{"formula": "Y3Pd8Sb4", "sg": "#225", "case": "(100) surface plane", "xc": "ML-r2SCAN", "surface energy σ [J m-2]": 1.1}
{"formula": "La3Pt4Ge13", "sg": "#223", "case": "(100) surface plane", "xc": "ML-r2SCAN", "surface energy σ [J m-2]": 0.9}
{"formula": "Ba3BAsN2", "sg": "P212121", "case": "(010) surface", "xc": "ML-r²SCAN+rVV10", "surface energy σ [J m-2]": 0.6}
{"formula": "Ca2MnFe4Sb15", "sg": "#3", "case": "(110) surface plane", "xc": "ML-r2SCAN", "surface energy σ [J m-2]": 0.6}
{"formula": "Sr2Zn5Sn", "sg": "#63", "case": "(010) surface plane", "xc": "ML-r2SCAN", "surface energy σ [J m-2]": 0.8}
{"formula": "PtSe", "sg": "P42/m", "case": "(210) surface", "xc": "ML-r2SCAN", "surface energy σ [J m-2]": 0.9}
{"formula": "YCo3", "sg": "#221", "case": "(110) surface plane", "xc": "ML-r2SCAN", "surface energy σ [J m-2]": 1.2}
{"formula": "Zr4AlC3", "sg": "#194", "case": "(10-10) surface plane", "xc": "ML-r2SCAN", "surface energy σ [J m-2]": 2.0}
{"formula": "CaBi3", "sg": "#221", "case": "(110) surface plane", "xc": "ML-PBEsol", "surface energy σ [J m-2]": 0.5}
{"formula": "thallium hafnium chloride", "sg": "#225", "case": "(110) surface plane", "xc": "ML-r2SCAN", "surface energy σ [J m-2]": 0.1}
{"formula": "Ba6Mg4Ti3Ag2", "sg": "#139", "case": "(110) surface plane", "xc": "ML-PBEsol", "surface energy σ [J m-2]": 0.5}
{"formula": "MgZn2Te2S", "sg": "#44", "case": "(010) surface plane", "xc": "ML-r2SCAN", "surface energy σ [J m-2]": 0.4}